Estimates for ideal, clean interfaces

With surrogate r2SCAN+rVV10, we obtain for a Pm-3m YB6(111)/Pm-3m YPt3(110) junction an ideal work of separation of 3.32 J/m^2.
With surrogate r2SCAN+rVV10, we obtain for a Fm-3m TiN(100)/I4/m Hf5Te4(110) junction an ideal work of separation of 1.08 J/m^2.